Rough figures, taken from calculations and perturbed at random

Q: What does approximate HSE06 give for a Mg–C defect pair (Mg(Hf)–C(O)) in monoclinic HfO2 [P21/c, No. 14]?
A: The (+/0) defect level above the top of the valence band is 3.27 eV.

Task: estimate the approximate HSE06 result for N on O's site next to W on Hf's site in HfZrO4 [Pc] (an ordered alloy) (remark: a level of N_O–W_Hf may be missing).
Answer: (3+/+) defect level above the top of the valence band 1.48 eV